Approximate values: calculated results with some random noise added.

Note that the approximate r²SCAN+rVV10 with HSE06 band edges valence offset (film less substrate) for tetragonal Rb2HgO2 (001)/double perovskite Ca3WO6 (001) is -0.83 eV.
The approximate r²SCAN+rVV10 with HSE06 band edges prediction for the valence offset (film less substrate) of monoclinic InTaO4 (010)/monoclinic ZnV2O6 (001) is -0.86 eV.
The approximate r²SCAN+rVV10 with HSE06 band edges functional places the valence offset (film less substrate) for tetragonal CdSnAs2 (101)/cubic SnTe (110) at -0.14 eV.
The approximate r²SCAN+rVV10 with HSE06 band edges number for the valence offset (film less substrate) of F-43m CdSe(110) on R-3m CuAlO2(01-12) is 0.18 eV.
In this work, the valence offset (film less substrate) for monoclinic Al2O3 (100)/cubic LiBr (110) at the approximate r²SCAN+rVV10 with HSE06 band edges level is about -0.5 eV.
The approximate r²SCAN+rVV10 with HSE06 band edges prediction for the valence offset (film less substrate) of orthorhombic InOF (100)/tetragonal Ga2Te5 (101) is -2.1 eV.
System: rutile CoF2 (100)/hexagonal LiO (10-12); functional: approximate r²SCAN+rVV10 with HSE06 band edges; valence offset (film less substrate): 0.0 eV.
With the approximate r²SCAN+rVV10 with HSE06 band edges functional, the valence offset (film less substrate) for cubic PbSe (100)/β-Zr2N2S (0001) works out to about 0.9 eV.
With the approximate r²SCAN+rVV10 with HSE06 band edges functional, the valence offset (film less substrate) for rhombohedral AgScO2 (01-12)/tetragonal GeO2 (100) works out to 1.9 eV.
The entry for orthorhombic Y3TaO7 (110)/trigonal CaMg2As2 (0001) records the approximate r²SCAN+rVV10 with HSE06 band edges valence offset (film less substrate) as -3.63 eV.
The approximate r²SCAN+rVV10 with HSE06 band edges valence offset (film less substrate) for orthorhombic KO (110)/orthorhombic AgCuS (010) is about -0.88 eV.
For cubic Ar (100)/tetragonal K2MgH4 (001), approximate r²SCAN+rVV10 with HSE06 band edges gives the valence offset (film less substrate) as -6.8 eV.
Note on P212121 ZnO2H2(101) on Pca21 HfO2(100): valence offset (film less substrate) with approximate r²SCAN+rVV10 with HSE06 band edges is 0.30 eV.
Our approximate r²SCAN+rVV10 with HSE06 band edges estimate of the valence offset (film less substrate) for orthorhombic Ba2PdF6 (100)/tetragonal FeGa3 (001) is -2.52 eV.
